# Machine-learning estimates for possibly hypothetical materials

When MgCd3Se4 (P-43m) is calculated with ML-r²SCAN+rVV10, the bulk modulus B is 52 GPa.
We ran ML-r2SCAN on CoCuSb10 (R3) and found that its elastic shear modulus is 34.4 GPa.
We ran ML-r²SCAN+rVV10 with HSE06 band edges on P-4m2 InGaSb2(100) [zincblende (110)] on Pn-3m Cu2O(111) and found that its VBM of InGaSb2 relative to Cu2O is 0.94 eV.
When the trigonal SnS2(0001)/cubic SiGe(110) interface is calculated with ML-r²SCAN+rVV10 (remark: this method failed a lab check), the ideal work of separation (W_sep) is 0.88 J m-2.
We ran ML-r2SCAN on amorphous Si66Ta29La5 oxide (remark: a learned potential made the glass) and found that its formation energy per atom is -2.97 eV atom⁻¹.
We ran an ML model of the study of a defect (r²SCAN, against HSE06's band edges) on the F interstitial in MgCrVS4 (Imma) (remark: further charges may be stable) and found that its defect formation enthalpy at mid-gap EF under the growth conditions most favourable to the defect is 1.60 eV.
We ran ML-r2SCAN on Sr24ZrMo7O48 (P-1) and found that its formation energy from the elements is -2.88 eV atom⁻¹.
When Tl2WO6 (P321) is calculated with ML-r²SCAN+rVV10, the bulk modulus B is 136 GPa.
When a neutral missing Mn atom in B20 manganese monogermanide (Mn-rich regime) is calculated with ML-r2SCAN, the E_form is 0.75 eV.
We ran ML-r²SCAN on a learned potential's paths on migration of the Sc interstitial in ScZr14Ti (Amm2) (path: the easiest) and found that its barrier height for migration is 0.46 eV.
We ran an ML model of a learned potential on germanium-silicon-tellurium glass (15 at.% Ge, 11 at.% Si and 74 at.% Te) and found that its ρ is 5.01 g/cm3.
We ran ML-r²SCAN+rVV10 with HSE06 band edges on NiAl(110) on ZnO(10−10) (wurtzite structure) and found that its n-SBH is -0.05 eV.
We ran ML-r²SCAN+rVV10 on the Mn5Si3-type Y5Si3(10-10)/zinc-blende BN(100) interface (remark: this method failed a lab check) and found that its ideal work of separation (W_sep) is 3.33 J m-2.
When SbSe (R-3m) is calculated with ML-r²SCAN+D4, the bulk modulus B is 30.3 GPa.
We ran ML-r²SCAN+U on the (130) surface of CaHfSb2O8 (Cmmm) (from the bulk band edges) and found that its ionisation energy is 7.19 eV.
When C2/c NdNbO4(010) on Pbcn MgTe2O5(001) is calculated with ML-r²SCAN+rVV10 (remark: this method failed a lab check), the ideal work of separation (W_sep) is 0.53 J m-2.
When a (01-12)-oriented Tl2TeO6 surface (P321) (from the bulk band edges) is calculated with ML-HSE06, the ionisation energy is 8.31 eV.
When amorphous Si98Y2 oxynitride with 81% N is calculated with ML-r²SCAN+rVV10 (remark: a learned potential made the glass), the formation energy per atom is -1.38 eV atom⁻¹.
When Cmc21 BaZnF4(010) on P63/mmc WSe2(0001) is calculated with ML-r²SCAN+rVV10 with HSE06 band edges, the VBM of BaZnF4 relative to WSe2 is -4.05 eV.
When Y8SnAs3Te4 (R-3m) is calculated with ML-r²SCAN+rVV10, the bulk modulus B is 72 GPa.
When the tetragonal Sr3SiO5(101)/cubic PbS(110) interface, coincidence cell 3 is calculated with ML-r²SCAN+rVV10 (remark: this method failed a lab check), the ideal work of separation (W_sep) is 0.93 J m-2.
We ran ML-r²SCAN+rVV10 with HSE06 band edges on a hexagonal Be(0001) contact to tetragonal InGaAs2(100) [zincblende (110)] (remark: this method failed a lab check) and found that its n-SBH is -0.25 eV.
We ran ML-r2SCAN on RbLa5O5Te3 (P4/nmm) and found that its formation energy from the elements is -3.07 eV atom⁻¹.
We ran ML-r2SCAN on Zn2Pd2AsSi (P4mm) and found that its elastic shear modulus is 25.1 GPa.